These calculated values have been blurred a little, so none is exact

monoclinic HfO2, complex of the C_O substitutional defect and a single C atom replacing O at nearest-neighbour separation by approximate HSE06 (remark: a level of C_O–C_O may be missing) => binding energy associated with C_O(-2) + C_O(+1) → C_O–C_O(-1) 4.09 eV